## monoclinic CuAgCl3 (#12)
ML-r²SCAN and HSE06 results
static dielectric constant: 7.4

## amorphous nickel-zirconium (89 at.% Ni and 11 at.% Zr)
ML-r2SCAN results
remark: a learned potential made the glass
density: 8.78 g/cm³

## orthorhombic tantala (Ta2O5) (#63), interstitial hydrogen
ML-r²SCAN+rVV10 with HSE06 band edges results
remark: further charges may be stable
transition level above valence band (+1/0): 4.16 eV

## (211) cubic WAl surface (#221)
ML-r2SCAN results
work function: 4.40 eV

## orthorhombic ZrLa2Sb2 (#62)
ML-PBEsol results
formation energy: -0.96 eV/atom

## Eu/3C-SiC(001) Schottky junction
ML-r2SCAN results
interface energy: 0.99 J/m²

## tetragonal thorium orthosilicate (ThSiO4) (#141)
ML-HSE06 results
predicted band gap: 6.90 eV

## K-doped hcp-Co at 400 K
ML-r2SCAN results
free energy of segregation to grain boundaries: -1.77 eV

## triclinic Pr3KGe4O13 (#2)
ML-r2SCAN results
electron effective mass: 0.49 m_e

## cubic SrO(100) on top of orthorhombic Mo2C(101), fit 2
ML-r²SCAN+rVV10 results
remark: this method failed a lab check
work of separation: 1.62 J/m²

## film of face-centered cubic Al(111) on orthorhombic MoO3(100)
ML-r²SCAN+rVV10 with HSE06 band edges results
remark: this method failed a lab check
electron barrier: 0.23 eV

## amorphous silicon-arsenic-antimony-tellurium-selenium (4 at.% Si, 33 at.% As, 22 at.% Sb, 30 at.% Te and 11 at.% Se)
an ML model of a learned potential results
density: 5.30 g/cm³

## amorphous zirconium-silicon-selenium (33 at.% Zr, 42 at.% Si and 25 at.% Se)
ML-r²SCAN with HSE06's shift results
remark: a learned potential made the glass; this method failed a lab check
predicted Tauc gap: 2.13 eV

## monoclinic Pu6Y2La4Li3Na9O27 (#12)
ML-HSE06 results
electronic permittivity: 3.52

## orthorhombic ordered BaSe0.8S0.2 (#71), missing sulfur atom
ML-r²SCAN+rVV10 with HSE06 band edges results
remark: further charges may be stable
transition level above valence band (+1/0): 2.77 eV

## trigonal iron tellurate (Fe2TeO6) (#150)
ML-HSE06 results
electronic permittivity: 4.90